Estimates, from a fitted model

# ML-estimated bulk modulus [GPa]
Nd₃Al₅O₁₂: 177
NiIr₃: 306
Hf₃TaZn₈: 118
Ca6BiCo(AlO3)6: 109
Nd₂(CO₃)₃ [I2₁3]: 77
Ho2Zr2O7: 169
CsF₄Sr: 33.0
Ca₂EuPO₆: 122
BaAgPO₄: 68
CaPt: 85
Fe2O8W3 [P63mc]: 151
GdLaP₂O₈ [I4₁/amd]: 127
YNb₃Co₄O₁₃: 174
Ti₂Co₂SiO₈: 154
NbVO₄: 181
Ta₂NiN: 280
Sc₂.₄Cr₅.₆Te₃: 77
La5Ni19P12: 148
PrTaO₄: 156
Fe₂PbN: 93
ErFeS3: 76
LaCoNiAg₂O₅: 116
V₀.₉₂Nb₀.₀₈As: 138
NaNiZr2: 55